Estimates, from a fitted model

Columns: ML-estimated volume per atom V₀ [Å³]; ML-estimated modulus of elasticity [GPa]; ML-estimated thermal conductivity [W/(m K)]; ML-estimated melting point [K]
C3Cl4H8MoN2O2: 13.22 16.2 1.89 449
KFeHo4O6F3: 13.54 134 1.92 1818
KNdGa4S8: 23.2 53 1.06 1328
Li0.8Na0.2In2Br5: 29.8 20.4 0.56 596
NaGe7: 21.7 78 11.2 696
Sr0.96Zr0.04Zn2WN4 (Pmn2_1, No. 31): 14.18 133 3.88 1655
I2GePbO8: 15.20 61 1.08 904
CaSm2NiO5: 13.02 175 2.55 2255
Na2Ga4Ge5 (R-3m): 21.6 53 10.7 714
NaYb3F10 (P6_3mc, No. 186): 12.55 103 2.06 1354
Mn2Rb0.5K1.5TeO5: 17.06 57 1.38 1224
Na3Ni2Sc0.97Fe0.03O6: 10.57 150 3.87 1467
Ce4Fe5H2: 16.81 73 3.56 1120
V3NiN: 11.41 265 13.9 1755
Cs3SmGa3Ge12S12I: 27.5 37.3 0.89 1100
K3Nb4Al3O16: 13.86 137 2.05 1645
B2Gd2O8Si: 10.57 214 4.32 1811
BaGeN2: 16.29 112 5.9 1734
Ir0.4Rh0.6Te2: 22.8 112 9.7 1452
LaTlTeSe4: 29.1 41.1 0.58 996
Gd2Sc8Te5: 24.8 87 4.34 1891
NaBiH2P2CO7: 12.74 46.0 1.24 788
TaFe3Br3O6: 18.48 52 2.93 1105
NaHgB5O9: 11.23 63 2.54 952
Sm2Mn2S5: 20.7 87 1.42 1707
C2CeH10O3P3: 11.16 30.1 2.05 581
BAs2H4NO7: 10.55 41.7 1.22 556
Tb3InO: 22.0 131 18.4 1995
Cs5Si21Se23: 28.1 27.7 1.23 997
C3Pt: 12.07 153 31.8 1425
KSm(VS3)2: 22.0 49.2 0.89 1340
Na5SbS3I2: 27.9 25.4 0.61 882